Output of a DFT surrogate for materials that may not exist (not first-principles results)

[ML-r²SCAN+rVV10] Au(111) on NiSi(111) (MnP structure) (remark: this method failed a lab check): work of interfacial separation per unit area = 2.46 J/m2
[ML-r²SCAN+rVV10] Au(001) on LaPO4(010) (monazite structure) (remark: this method failed a lab check): work of interfacial separation per unit area = 0.53 J/m2
[ML-r²SCAN+rVV10] CuZn(110) on BP(110) (zinc blende structure) (remark: this method failed a lab check): work of interfacial separation per unit area = 1.97 J/m2
[ML-r²SCAN+rVV10] Cu3Au(111) on MoO2(010) (tugarinovite structure) (remark: this method failed a lab check): work of interfacial separation per unit area = 0.93 J/m2